At the ML-HSE06 level, Lu₂Si₂O₇ (No. 92) shows an electronic part of the relative permittivity (εel) of 3.12.
At the ML-r2SCAN level, AgCuLuCa₂F₁₁ (No. 163) shows an electronic part of the relative permittivity (εel) of 3.78.
According to ML-r2SCAN, ZrSiGeO₆ (No. 145) has an optical dielectric constant calculated with r2SCAN of 3.77.
According to ML-r2SCAN and HSE06, Sr₄GdO₁₀B₃ (No. 8) has an electronic part of the relative permittivity (εel) of 2.91.
At the ML-HSE06 level, MoK₂F₅ (No. 62) shows an electronic part of the relative permittivity (εel) of 2.13.
At the ML-r2SCAN level, NbO₅P (No. 14) shows an electronic part of the relative permittivity (εel) of 3.73.
At the ML-r2SCAN+U and HSE06 level, AlNiHfO₄ (No. 15) shows an electronic part of the relative permittivity (εel) of 4.22.
At the ML-r2SCAN level, BiSr₄O₆ (No. 146) shows an optical dielectric constant calculated with r2SCAN of 4.19.
According to ML-r2SCAN, Mo₂CuSbO₈ (No. 15) has an electronic part of the relative permittivity (εel) of 9.3.
According to ML-HSE06, AlLiSi₃O₈ (No. 2) has an electronic part of the relative permittivity (εel) of 2.28.
According to ML-HSE06, AgCsSe (No. 62) has an electronic part of the relative permittivity (εel) of 3.94.
According to ML-r2SCAN, Ba₂GeS₄ (No. 62) has an optical dielectric constant calculated with r2SCAN of 4.89.